ML-r²SCAN predicts that AsVO4 [#15] has an electronic dielectric constant of 4.64.
ML-HSE gives Sr2Fe2O2Te3 [C2/m] an electronic dielectric constant of 7.75.
ML-r²SCAN gives Pb12CuGaSe9S3O2 [#26] a clamped-ion permittivity ε_∞ computed with the r2SCAN functional of 11.4.
ML-HSE gives SnZn2BaTe4 [#23] an electronic dielectric constant of 9.4.
ML-HSE gives UAgRbS3 [#63] an electronic dielectric constant of 5.18.
ML-HSE predicts that In2Mg2BaS8 [#2] has an electronic dielectric constant of 5.10.
ML-HSE gives CaPb2BaS4 [#74] an electronic dielectric constant of 7.03.
ML-r2SCAN+U and HSE06 gives K3RbO2 [#115] an electronic dielectric constant of 2.81.
ML-r2SCAN and r2SCAN+rVV10 predicts that NbRb3Se4 [#217] has an electronic dielectric constant of 4.08.
ML-r2SCANh predicts that Cs3AsO3S [P21/c] has an electronic dielectric constant of 2.79.
ML-HSE predicts that triclinic V2NiO6 has an electronic dielectric constant of 5.14.
ML-HSE06, on the structure from r2SCANh predicts that CdGe2O5 [P-1] has a high-frequency dielectric constant (HSE06) of 3.69.
ML-HSE predicts that GaAl2Ta3Mg3O15 [#14] has an electronic dielectric constant of 3.76.
ML-HSE predicts that Ta2O5 [Cm] has an electronic dielectric constant of 4.38.
ML-r2SCAN+rVV10 and PBEsol+U gives ThAgCa3S6 [#167] an electronic dielectric constant of 7.28.
ML-HSE predicts that Al2La4O9 [#4] has an electronic dielectric constant of 3.47.
ML-HSE06, on the structure from r2SCAN predicts that Ni8O7 [Fm-3m] has a high-frequency dielectric constant (HSE06) of 6.01.
ML-r²SCAN gives Ti12Zn5MgO30 [#6] an electronic dielectric constant of 5.08.
ML-HSE gives TeGaCrO6 [#102] an electronic dielectric constant of 4.28.
ML-PBEsol+U predicts that FeCuLuBaO5 [#99] has an electronic dielectric constant of 6.52.
ML-r²SCAN gives K4NaNpInBr12 [P-1] a clamped-ion permittivity ε_∞ computed with the r2SCAN functional of 3.08.
ML-r²SCAN gives SiSbSe [#5] a clamped-ion permittivity ε_∞ computed with the r2SCAN functional of 8.7.
ML-HSEsol gives CdSn3GeMo3N8 [#166] an electronic dielectric constant of 11.4.
ML-r2SCAN and r2SCAN+rVV10 gives TcSeS [#187] an electronic dielectric constant of 14.0.
ML-r2SCAN and r2SCAN+rVV10 predicts that Cs2Cd6S7 [P-421m] has an electronic dielectric constant of 4.95.
ML-r2SCAN and r2SCAN+rVV10 predicts that Ba3SrCl4F4 [P4/nmm] has an electronic dielectric constant of 2.80.
ML-HSE gives NH4ZnBr3 [P1] an electronic dielectric constant of 2.99.
ML-r2SCAN+U and HSE06 predicts that CoCdAg2F7 [#74] has an electronic dielectric constant of 2.75.
ML-r²SCAN predicts that Be4FrAs3 [#123] has a clamped-ion permittivity ε_∞ computed with the r2SCAN functional of 8.2.
ML-r²SCAN predicts that Re2WCa2O12 [#32] has a clamped-ion permittivity ε_∞ computed with the r2SCAN functional of 2.81.
ML-HSE predicts that LiBaB9O15 [R3c] has an electronic dielectric constant of 2.32.
ML-HSE gives RaHf2V4O15 [P-1] an electronic dielectric constant of 3.61.